A fitted model's guesses (not simulated directly):

## Ag2HgSiTe3S (Cm), interstitial Ag
an ML model of the study of a defect (r²SCAN+rVV10, against HSE06's band edges) results
remark: further charges may be stable
mid-gap defect formation energy in the most favourable chemical-potential limit: 0.61 eV

## monoclinic Zn4O9As2 (P2_1/c), point defect F_O, in the growth that favours it most
ML-r²SCAN with HSE06 band edges results
remark: further charges may be stable
defect formation energy at mid-gap: -0.18 eV

## double perovskite PtMgLa2O6, point defect Li_Mg, in the growth that favours it most
ML-r²SCAN with HSE06 band edges results
remark: further charges may be stable
defect formation energy at mid-gap: -0.79 eV

## monoclinic Y2Sr2O5 (P2_1/m), point defect La_Sr, in the growth that favours it most
ML-r²SCAN with HSE06 band edges results
remark: further charges may be stable
defect formation energy at mid-gap: -1.33 eV

## monoclinic Ta4Sr12Sb2O27 (Cc), point defect Ta_Sr, in the growth that favours it most
ML-r²SCAN with HSE06 band edges results
remark: further charges may be stable
defect formation energy at mid-gap: 1.46 eV

## triclinic CuPbTlSiO4 (P-1), point defect Ag_i
an ML model of the study of a defect (r²SCAN, against HSE06's band edges, with one trapped carrier's self-interaction removed) results
remark: further charges may be stable
mid-gap defect formation energy in the most favourable chemical-potential limit: 1.14 eV

## rhombohedral Sb2Te2Se (R-3m), point defect P_Te, in the growth that favours it most
ML-r²SCAN+rVV10 with HSE06 band edges results
remark: further charges may be stable
defect formation energy at mid-gap: 0.43 eV

## orthorhombic IrSbS (Pbca), point defect Te_S, in the growth that favours it most
ML-r²SCAN with HSE06 band edges results
remark: further charges may be stable
defect formation energy at mid-gap: 0.30 eV

## orthorhombic Bi2CaSe4 (Imma), point defect La_Ca, in the growth that favours it most
ML-r²SCAN with HSE06 band edges results
remark: further charges may be stable
defect formation energy at mid-gap: 0.06 eV

## BaMgF4 (Cmc21), interstitial Mg, in the growth that favours it most
ML-r²SCAN with HSE06 band edges results
remark: further charges may be stable
defect formation energy at mid-gap: -2.14 eV

## triclinic Nb3Bi7O18 (P1), point defect O_i, in the growth that favours it most
ML-r²SCAN with HSE06 band edges results
remark: further charges may be stable
defect formation energy at mid-gap: 0.67 eV

## orthorhombic MgB2C2 (Cmce), point defect N_C, in the growth that favours it most
ML-r²SCAN with HSE06 band edges results
remark: further charges may be stable
defect formation energy at mid-gap: 0.16 eV

## trigonal Y2O2Se (P-3m1), point defect Ca_Y
an ML model of the study of a defect (r²SCAN, against HSE06's band edges) results
remark: further charges may be stable
mid-gap defect formation energy in the most favourable chemical-potential limit: -0.27 eV

## monoclinic CdBe2O3 (Cc), point defect O_Cd, in the growth that favours it most
ML-r²SCAN with HSE06 band edges results
remark: further charges may be stable
defect formation energy at mid-gap: 3.35 eV

## triclinic IrInCu2SeS3 (P1), point defect Si_Ir
an ML model of the study of a defect (r²SCAN, against HSE06's band edges) results
remark: further charges may be stable
mid-gap defect formation energy in the most favourable chemical-potential limit: 1.58 eV

## rhombohedral GeAs2Se4 (R-3m), vanadium-on-As substitution
an ML model of the study of a defect (r²SCAN+rVV10, against HSE06's band edges) results
remark: further charges may be stable
mid-gap defect formation energy in the most favourable chemical-potential limit: -0.01 eV

## orthorhombic Ni3Nb2Se8 (Pbam), point defect Ni_Nb, in the growth that favours it most
ML-r²SCAN with HSE06 band edges results
remark: further charges may be stable
defect formation energy at mid-gap: 1.51 eV

## monoclinic ordered Zr0.5Ti0.5O2 (P2/c), point defect Al_Zr, in the growth that favours it most
ML-r²SCAN with HSE06 band edges results
remark: further charges may be stable
defect formation energy at mid-gap: 1.52 eV

## cubic La3TlF10 (Fm-3m), point defect La_i, in the growth that favours it most
ML-r²SCAN with HSE06 band edges results
remark: further charges may be stable
defect formation energy at mid-gap: 1.92 eV

## SiO2 (C2/c), interstitial H
an ML model of the study of a defect (r²SCAN, against HSE06's band edges) results
remark: further charges may be stable
mid-gap defect formation energy in the most favourable chemical-potential limit: 1.98 eV

## rhombohedral P2Ge3S3 (R-3), point defect V_P, in the growth that favours it most
ML-r²SCAN with HSE06 band edges results
remark: further charges may be stable
defect formation energy at mid-gap: 1.60 eV

## rhombohedral ordered Mg0.5Cd0.5Te0.5Se0.5 (R3m), point defect P_Te, in the growth that favours it most
ML-r²SCAN+rVV10 with HSE06 band edges results
remark: further charges may be stable
defect formation energy at mid-gap: 0.52 eV

## CdZnSi2As4 (I-4), Li on Zn's site
an ML model of the study of a defect (r²SCAN, against HSE06's band edges) results
remark: further charges may be stable
mid-gap defect formation energy in the most favourable chemical-potential limit: -0.04 eV

## tetragonal SnSrO3 (I4/mcm), point defect La_Sr, in the growth that favours it most
ML-r²SCAN with HSE06 band edges results
remark: further charges may be stable
defect formation energy at mid-gap: -1.35 eV